formula	space group	case	functional	remark	result
SnZrHfC	No. 42	-	ML-PBEsol + SOC	-	resistivity at 300 K 18.2 μΩ cm
C$_{28}$H$_{28}$N$_4$O$_2$S$_2$	No. 2	-	ML-r2SCAN+rVV10	-	mean electron effective mass 5.8 electron masses
BaTa$_2$O$_{11}$P$_2$	No. 166	(0001) facet	ML-r2SCAN	-	ionization potential 5.35 eV
Ag$_2$PtTi	No. 59	(100) facet	ML-r2SCAN	-	surface energy 1.37 J/m²
InAlO3	Pnma	(001) surface	ML-r2SCAN	-	ionization potential 6.72 eV
Cu2GaAlTe4	I-42m	(101) surface	ML-r2SCAN+rVV10	-	surface energy 0.58 J/m²
AlN (000$\bar{1}$)/HfB$_2$ interface	-	-	ML-r2SCAN with HSE06 band edges	this method failed a lab check	electron barrier 0.75 eV
InAs (001)/CoSn$_2$ interface	-	-	ML-r2SCAN with HSE06 band edges	this method failed a lab check	electron barrier -0.37 eV